# Output of a DFT surrogate for possibly hypothetical materials (not simulated directly)

We ran ML-r2SCAN+rVV10 on C7H4O3Pb (space group P2_1/c, monoclinic) and found that its estimated energy gap is 3.11 eV.
When AuZnF3 (space group P-1, triclinic) is calculated with ML-r2SCAN, the estimated energy gap is 0.62 eV.
We ran ML-r2SCAN on Ga5Y2Tb3Ge15 (space group Amm2, orthorhombic) (remark: 4f levels left out) and found that its estimated energy gap is 0.00 eV.
When Sn9In5Nb5Ge6S35 (space group P6_3, hexagonal) is calculated with ML-r2SCAN, the estimated energy gap is 0.99 eV.
We ran ML-r2SCAN on Ga2Ag2Sr5 (space group Cmce, orthorhombic) and found that its estimated energy gap is 0.00 eV.
We ran ML-r2SCAN on Ta5C4 (space group P4/nbm, tetragonal) and found that its estimated energy gap is 0.00 eV.
When Ag2LaFeF8 (space group P1) is calculated with ML-r2SCAN+U, the estimated energy gap is 2.01 eV.
We ran ML-r2SCAN on Fe2V4Ta4SiGe (space group R3m, rhombohedral) and found that its estimated energy gap is 0.00 eV.